Machine-learning estimates, not calculations

Fm-3m TiN(100) on R-3m B6As(10-11) by ML-r2SCAN+rVV10 (remark: this method failed a lab check: work of separation) => work of separation 1.48 J m⁻²